# Surrogate-model predictions for possibly hypothetical materials (not first-principles results)

- orthorhombic Y₂SiS₅ (space group Pbam, #55): ML-r2SCAN meta-GGA energy of zero-point lattice vibrations 42.7 meV/atom
- Na2PtS2 (space group Cmc21): ML-r2SCAN meta-GGA energy of zero-point lattice vibrations 34.4 meV/atom
- TeOCl (space group Pmmn): ML-r2SCAN+U+rVV10 energy of zero-point lattice vibrations 42.3 meV/atom
- orthorhombic V₂TiS₆ (space group Fdd2, #43): ML-r2SCAN meta-GGA energy of zero-point lattice vibrations 45.9 meV/atom
- triclinic HgC₃NH₄Cl₂ (space group P1̄, #2): ML-r2SCAN+rVV10 energy of zero-point lattice vibrations 173 meV/atom
- monoclinic SnYSr₂O₆ (space group P2₁/c, #14): ML-r2SCAN meta-GGA energy of zero-point lattice vibrations 49.6 meV/atom
- orthorhombic Zn₃Rb₂Se₄ (space group Fmmm, #69): ML-r2SCAN meta-GGA energy of zero-point lattice vibrations 22.7 meV/atom
- tetragonal SiTaVO₆ (space group P4₂nm, #102): ML-r2SCAN+U energy of zero-point lattice vibrations 81 meV/atom
- Zn12CdHg2Se15 (space group I-4m2): ML-r2SCAN+rVV10 energy of zero-point lattice vibrations 26.8 meV/atom
- cubic Ta₂Mg₂O₇ (space group Fd3̄m, #227): ML-r2SCAN meta-GGA energy of zero-point lattice vibrations 66.2 meV/atom
- orthorhombic AgBeSb (space group Pnma, #62): ML-r2SCAN meta-GGA energy of zero-point lattice vibrations 34.2 meV/atom
- monoclinic Zn₂TeO₇Se (space group P2₁, #4): ML-r2SCAN meta-GGA energy of zero-point lattice vibrations 66.8 meV/atom